Surrogate-model predictions

## monoclinic HfO2, N in place of one O atom next to Re in place of one Hf atom
ML-estimated HSE06 results
remark: shallow levels aren't counted
ε(+8/+7) − E_V: 0.15 eV

## 4H-SiC, Si in place of one C atom paired with a Fe_i interstitial
ML-estimated HSE06 results
binding energy (positive if they attract) (Fermi level at the conduction band's bottom): 0.35 eV